# Neural-network predictions for materials that may not exist (not simulated directly)

Calculations on Ca6Bi2As4S13 in Pmmm with ML-r2SCAN+rVV10 (remark: without LO-TO splitting) yield a highest-frequency Γ mode without LO–TO splitting of 380 1/cm.

With ML-r²SCAN, we obtain for Zn8GaPtAu4 in P2/m a ħω_p of 6.22 eV.

Calculations on P21/m ZrS3(001) on Pnnm FeP2(101) with ML-r2SCAN+rVV10 with HSE06 band edges yield a VBO (film − the substrate) of -0.66 eV.

With ML-r²SCAN, we obtain for Sr2Al7Ge in P-4m2 a ħω_p of 4.78 eV.

With ML-r2SCAN+rVV10, we obtain for Pt2Te in I41/amd a ħω_p of 4.09 eV.

With ML-r²SCAN, we obtain for the (02-21) face of Li4TaSb3O12 in R3 a surface energy of 1.49 J m⁻².

Calculations on Ti(CN2)Cl2 in Cmmm with ML-r²SCAN yield a formation energy per atom of -1.03 eV atom⁻¹.

With ML-HSE, we obtain for Sr2PO3N in Pnma a clamped-ion dielectric permittivity ε(∞) of 3.25.

Calculations on two-layer Ta2MoSi6 with ML-r2SCAN+rVV10 (remark: this method failed a lab check) yield a work of adhesion of 0.419 J m⁻².

Calculations on amorphous Zn0.51Sn0.26Ga0.23O1.375 with ML-r²SCAN (remark: a learned potential made the glass) yield a low-frequency dielectric constant of 13.6.

Calculations on Er3Cu3Tc2Pt7 in P63/mmc with ML-r²SCAN yield a compression modulus of 186 GPa.

Calculations on C15H12S2O in P-1 with ML-r2SCAN+rVV10 yield an effective hole mass of 6.8 m_e.

Calculations on InAs with a Nd0.7Sc0.3O1.5 overlayer with ML-r2SCAN with hybrid band edges (remark: a learned potential made the glass; this method failed a lab check; 4f levels left out) yield a conduction-edge offset (insulator minus the semiconductor) of 3.20 eV.

With ML-r2SCAN+rVV10, we obtain for bilayer CuI (remark: this method failed a lab check) a work of adhesion of 0.255 J m⁻².

With ML-r²SCAN, we obtain for CaFe2Si4SnIr2 in R3 a compression modulus of 135 GPa.

With ML-r²SCAN, we obtain for La2AgZn in Fm-3m a predicted VBM–CBM gap of 0.00 eV.